Surrogate-model predictions

Formula & Functional & Remark & Separation work [J/m2] \\
\hline
cubic MgPd(100) on top of tetragonal ZrAl$_3$(001) & ML-estimated r2SCAN+rVV10 & - & 3.8 \\
cubic ThRh$_3$(100) on top of tetragonal PbF$_4$(001) & ML-estimated r2SCAN+rVV10 & this method failed a lab check: work of separation & 7 \\
hexagonal PdTe(10$\bar{1}$0) on top of orthorhombic CaAg(001) & ML-estimated r2SCAN+rVV10 & - & 1.8 \\
cubic SrMg(111) on top of orthorhombic CaAg(001) & ML-estimated r2SCAN+rVV10 & - & 1.3 \\
tetragonal Sn(100) on top of cubic ZrRh$_3$(111) & ML-estimated r2SCAN+rVV10 & - & 3 \\
P63/mmc Zn(0001) on P41212 SiO2(100) & ML-estimated r2SCAN+rVV10 & this method failed a lab check: work of separation & 1.4 \\
tetragonal Fe$_2$B(001) on top of hexagonal ZnO(10$\bar{1}$0) & ML-estimated r2SCAN+rVV10 & this method failed a lab check: work of separation & 1.7 \\
tetragonal MnGa(001) on top of rhombohedral Sr$_2$NI(0001) & ML-estimated r2SCAN+rVV10 & this method failed a lab check: work of separation & 0.5 \\
orthorhombic Ir$_2$Si(001) on top of orthorhombic NiSi(011) & ML-estimated r2SCAN+rVV10 & - & 3.5 \\
monoclinic Ta$_2$Te$_3$(20$\bar{1}$) on top of hexagonal NiAs(10$\bar{1}$0) & ML-estimated r2SCAN+rVV10 & - & 0.5 \\
cubic ThP(100) on top of monoclinic TlAsS$_2$(001) & ML-estimated r2SCAN+rVV10 & this method failed a lab check: work of separation & 1 \\
tetragonal NbRu(111) on top of tetragonal TiAlN$_2$(001) [rock salt (100)] & ML-estimated r2SCAN+rVV10 & - & 3.4 \\
tetragonal Ta$_2$Ni(211) on top of hexagonal ZrTe(11$\bar{2}$0) & ML-estimated r2SCAN+rVV10 & - & 2.9 \\
hexagonal ScB$_2$(10$\bar{1}$1) on top of orthorhombic NdScO$_3$(100) & ML-estimated r2SCAN+rVV10 & this method failed a lab check: work of separation & 1.9 \\
tetragonal CoPt(101) on top of hexagonal BeO(11$\bar{2}$0) & ML-estimated r2SCAN+rVV10 & this method failed a lab check: work of separation & 0.7 \\
tetragonal V$_3$B$_2$(100) on top of orthorhombic Zn$_2$PN$_3$(100) & ML-estimated r2SCAN+rVV10 & this method failed a lab check: work of separation & 2.8 \\
cubic Ta(111) on top of orthorhombic AgCuS(001) & ML-estimated r2SCAN+rVV10 & this method failed a lab check: work of separation & 3.8 \\
cubic Ir(111) on top of monoclinic ZnWO$_4$(110) & ML-estimated r2SCAN+rVV10 & this method failed a lab check: work of separation & 1.5 \\
P63mc GaN(10-10) on R-3m MgCN2(01-12) & ML-estimated r2SCAN+rVV10 & - & 1.6 \\
cubic Cu$_3$Au(100) on top of tetragonal Ni$_2$B(101) & ML-estimated r2SCAN+rVV10 & - & 3.8 \\
cubic LaPd$_3$(110) on top of cubic PtAs$_2$(100) & ML-estimated r2SCAN+rVV10 & this method failed a lab check: work of separation & 2.5 \\
orthorhombic Y$_3$Ge$_5$(010) on top of cubic VTc(110) & ML-estimated r2SCAN+rVV10 & - & 3.3 \\
hexagonal ZrB$_2$(10$\bar{1}$1) on top of hexagonal NbSi$_2$(0001) & ML-estimated r2SCAN+rVV10 & - & 3.5 \\
cubic CoSi(100) on top of cubic Ir$_3$Ge$_7$(100) & ML-estimated r2SCAN+rVV10 & - & 2.5 \\
cubic ScS(100) on top of orthorhombic BaCO$_3$(101) & ML-estimated r2SCAN+rVV10 & this method failed a lab check: work of separation & 0.7 \\
cubic YRh$_2$(100) on top of tetragonal Ta$_2$B(001) & ML-estimated r2SCAN+rVV10 & - & 4.5 \\
I4/mmm Pa(101) on P-6m2 MoP(10-11) & ML-estimated r2SCAN+rVV10 & - & 4.4 \\
trigonal Li$_2$ZrF$_6$(10$\bar{1}$1) on top of hexagonal AlN(10$\bar{1}$0) & ML-estimated r2SCAN+rVV10 & - & 1.1 \\
I-42d AgInSe2(110) on I-43m Li3NbO4(110) & ML-estimated r2SCAN+rVV10 & - & 0.6 \\
cubic Co(110) on top of orthorhombic Pd$_3$Te$_2$(010) & ML-estimated r2SCAN+rVV10 & - & 2.8 \\
orthorhombic RuP$_2$(101) on top of tetragonal Pb$_2$ZrTiO$_6$(110) [perovskite (100)] & ML-estimated r2SCAN+rVV10 & - & 1.6 \\
cubic SrHg(100) on top of trigonal Sm$_2$O$_2$Se(01$\bar{1}$1) & ML-estimated r2SCAN+rVV10 & this method failed a lab check: work of separation & 1.5 \\